Surrogate-model predictions

compound & symmetry & case & functional & result \\
\hline
SiC & F-43m & 0 state of Cr on interstitial sites, 3C & estimated HSE06 & rate-limiting migration barrier 3.35 eV \\
BN & F-43m & Nb migration by the vacancy mechanism, zinc-blende, on B's site, paired with a vacancy of B, charge -1 & ML-predicted r2SCAN & diffusion barrier 3.86 eV \\
GeO2 & - & interstitial Al in charge state +1, rutile & estimated r2SCAN & kinetic barrier to long-range diffusion 1.38 eV \\
rock-salt MgO & - & interstitially diffusing Se, q = 0 & estimated r2SCAN & diffusion barrier 1.1 eV \\